Calculated results with some random noise added

monoclinic HfO2, indium on the hafnium site next to lanthanum on the hafnium site
functional: approximate HSE06
remark: the host may rearrange around In_Hf–La_Hf(+1); a lower state of In_Hf–La_Hf(+1) may be missing; the host may rearrange around In_Hf–La_Hf(0)
E(+1/0) − E_VBM: 0.57 eV

α-quartz SiO2, V_Si vacancy
functional: approximate HSE06
remark: the host may rearrange around v_Si(-2)
ε(0/-2) referenced to the valence band edge: 4.32 eV

3C-SiC, 0 state of Co_i, unpaired electrons: 1
functional: approximate r2SCAN
migration barrier (in all three dimensions): 2.93 eV

monoclinic ZrO2, La_Zr-Nb_Zr pair
functional: approximate HSE06
remark: the host may rearrange around La_Zr–Nb_Zr(+2)
+2/+1 level relative to the VBM: -0.06 eV

alpha-Al2O3 [R-3c], Ca at an Al site paired with Ca at an Al site
functional: approximate HSE06
location of ε(0/-1) above the valence band edge: 1.34 eV

wurtzite GaN, C_N-S_N pair
functional: approximate HSE06
binding energy associated with C_N(0) + S_N(+1) → C_N–S_N(+1): 0.38 eV